1L-GeS contacted by Pt(111) was studied in ML-r2SCAN+rVV10 with HSE06 band edges (remark: this method failed a lab check), where its φBn equals 1.17 eV.
Within ML-r2SCAN+rVV10 with HSE06 band edges, monolayer GeSe on Re(0001) (remark: this method failed a lab check) is found to have a φBn of 0.90 eV.
1L-MoTe2 contacted by PtTe was studied in ML-r2SCAN+rVV10 with HSE06 band edges (remark: this method failed a lab check), where its φBn equals 0.96 eV.
1L-SnS contacted by Ti3C2Cl2 was studied in ML-r2SCAN+rVV10 with HSE06 band edges (remark: this method failed a lab check), where its φBn equals 1.63 eV.
Within ML-r2SCAN+rVV10 with HSE06 band edges, 1L-WSi2N4 contacted by RuAl(110) (remark: this method failed a lab check) is found to have a φBn of 1.25 eV.
1L-MoSSe (S side down) contacted by CoSi2(111) was studied in ML-r2SCAN+rVV10 with HSE06 band edges (remark: this method failed a lab check), where its φBn equals 0.77 eV.
Within ML-r2SCAN+rVV10 with HSE06 band edges, monolayer ZrSe3 on NbSe2 (remark: this method failed a lab check) is found to have a φBn of 0.98 eV.
1L-phosphorene contacted by Sn(101) was studied in ML-r2SCAN+rVV10 with HSE06 band edges (remark: this method failed a lab check), where its φBn equals 0.46 eV.
1L-MoTe2 contacted by HfN(100) was studied in ML-r2SCAN+rVV10 with HSE06 band edges (remark: this method failed a lab check), where its φBn equals 0.50 eV.
Within ML-r2SCAN+rVV10 with HSE06 band edges, 1L-SnSe2 contacted by Au(111) (remark: this method failed a lab check) is found to have a φBn of 0.04 eV.
1L-BiOCl contacted by ZrSiTe was studied in ML-r2SCAN+rVV10 with HSE06 band edges (remark: this method failed a lab check), where its φBn equals 0.21 eV.
monolayer BiOBr on Ta(111) was studied in ML-r2SCAN+rVV10 with HSE06 band edges (remark: this method failed a lab check), where its φBn equals -0.71 eV.
1L-MoSi2N4 contacted by Cu(100) was studied in ML-r2SCAN+rVV10 with HSE06 band edges (remark: this method failed a lab check), where its φBn equals 0.13 eV.
Within ML-r2SCAN+rVV10 with HSE06 band edges, 1L-WSe2 contacted by ZrSiTe (remark: this method failed a lab check) is found to have a φBn of 1.43 eV.
Within ML-r2SCAN+rVV10 with HSE06 band edges, 1L-h-BN contacted by RhTe2 (remark: this method failed a lab check) is found to have a φBn of 3.83 eV.
Within ML-r2SCAN+rVV10 with HSE06 band edges, monolayer WS2 on Cr(110) (remark: this method failed a lab check) is found to have a φBn of 0.83 eV.
1L-BiOCl contacted by Ru(11-20) was studied in ML-r2SCAN+rVV10 with HSE06 band edges (remark: this method failed a lab check), where its φBn equals -0.35 eV.
Within ML-r2SCAN+rVV10 with HSE06 band edges, monolayer MoSi2N4 on TiTe2 (remark: this method failed a lab check) is found to have a φBn of 1.36 eV.
Within ML-r2SCAN+rVV10 with HSE06 band edges, 1L-SnSe2 contacted by HfN(100) (remark: this method failed a lab check) is found to have a φBn of 0.00 eV.
1L-GaTe contacted by Tl(10-10) was studied in ML-r2SCAN+rVV10 with HSE06 band edges (remark: this method failed a lab check), where its φBn equals 0.39 eV.
Within ML-r2SCAN+rVV10 with HSE06 band edges, 1L-BiOI contacted by HfN(100) (remark: this method failed a lab check) is found to have a φBn of -0.86 eV.
Within ML-r2SCAN+rVV10 with HSE06 band edges, 1L-PtTe2 contacted by CuZn(110) (remark: this method failed a lab check) is found to have a φBn of 0.75 eV.
Within ML-r2SCAN+rVV10 with HSE06 band edges, monolayer GaSe on TiN(100) (remark: this method failed a lab check) is found to have a φBn of 0.26 eV.
monolayer SnS on TiTe2 was studied in ML-r2SCAN+rVV10 with HSE06 band edges (remark: this method failed a lab check), where its φBn equals 1.72 eV.